These calculated values have been blurred a little, so none is exact

| crystal | symmetry | system | theory | remark | result |
|---|---|---|---|---|---|
| diamond cubic Si | Fd-3m | nearest-neighbor pair of an In atom occupying a Si site and C on the Si site | approximate HSE06 | - | binding energy (positive if they attract) (C_Si(0) + In_Si(-1) → C_Si–In_Si(-1)) 0.88 eV |
| m-HfO2 | - | substitutional Si on the Hf sublattice next to W substituting for Hf | approximate HSE06 | - | binding energy of the complex formed via Si_Hf(0) + W_Hf(+1) → Si_Hf–W_Hf(+1) 0.45 eV |
| 4H-SiC | - | complex of a vacant Si site and interstitial H | approximate HSE06 | v_Si–H_i can rearrange into a lower defect; v_Si can rearrange into a lower defect | energy gain upon v_Si(0) + H_i(-1) → v_Si–H_i(-1) 4.99 eV |
| monoclinic ZrO2 | P21/c | extra, interstitial O atom beside Ta replacing a Zr atom | approximate HSE06 | - | binding energy (positive if they attract) (Ta_Zr(+1) + O_i(-2) → Ta_Zr–O_i(-1)) 0.55 eV |
| HfZrO4 | Pc | F on O's site next to Sc on Hf's site, an ordered alloy | approximate HSE06 | - | energy released by the reaction F_O(+1) + Sc_Hf(-1) → F_O–Sc_Hf(0) 0.25 eV |
| wurtzite GaN | - | Cd_Ga-Si_Ga pair | approximate HSE06 | - | binding energy (positive if they attract) (Cd_Ga(0) + Si_Ga(+1) → Cd_Ga–Si_Ga(+1)) -0.4 eV |
| quartz (SiO2) | P3221 | nearest-neighbour configuration of an interstitial Cu atom and a single Al atom replacing Si | approximate HSE06 | - | energy gain upon Al_Si(-1) + Cu_i(+2) → Al_Si–Cu_i(+1) 2.96 eV |
| InGaZnO4 | P2/m | V_In vacancy beside a Ga atom occupying a Zn site, an ordered alloy | approximate HSE06 | Ga_Zn–v_In can rearrange into a lower defect | binding energy (positive if they attract) (Fermi level at the conduction band's bottom) 1.1 eV |
| diamond (C) | - | V_C defect with substitutional Sn on the C site as its nearest neighbour | approximate HSE06 | - | binding energy (positive if they attract) (Sn_C(0) + v_C(+1) → Sn_C–v_C(+1)) 9.62 eV |
| C-type Sc2O3 | - | 1NN complex of N at a site normally held by O with one Zr atom in place of a host Sc atom | approximate HSE06 | - | charge-conserving binding energy for N_O(-1) + Zr_Sc(+1) → N_O–Zr_Sc(0) 0.12 eV |
| bixbyite In2O3 | - | Ga on In's site next to Ti on In's site | approximate HSE06 | - | binding energy evaluated at the conduction band's bottom -0.35 eV |
| CuAu-I ordered InGaAs2 | - | complex of the Si_Ga substitutional defect and a vacant In site at nearest-neighbour separation, an ordered alloy | approximate HSE06 | Si_Ga–v_In(-1) can rearrange into a lower defect; Si_Ga–v_In can rearrange into a lower defect; v_In can rearrange into a lower defect | energy gain upon Si_Ga(+1) + v_In(-2) → Si_Ga–v_In(-1) 0.65 eV |
| α-Al2O3 | - | F_O-H_i pair | approximate HSE06 | - | binding energy (attraction positive) for F_O(-1) + H_i(-1) → F_O–H_i(-2) 1.26 eV |
| beta-Ga2O3 | C2/m | nearest-neighbor pair of C on the O site and Be on the Ga site | approximate HSE06 | Be_Ga–C_O(+5) has rearranged away from the named sites; Be_Ga–C_O(+5) may not be converged | equilibrium binding energy at mid-gap 2.57 eV |
| wurtzite AlN | - | Ca occupying one Al site as a nearest neighbour of Ca at a site normally held by Al | approximate HSE06 | - | binding energy of the complex formed via Ca_Al(-1) + Ca_Al(0) → Ca_Al–Ca_Al(-1) 0.02 eV |